formula & space group & method & electron effective mass [m_e] \\
\hline
C$_{12}$H$_{8}$CuIN$_{2}$ & P-1 & ML-r2SCAN+rVV10 & 5.2 \\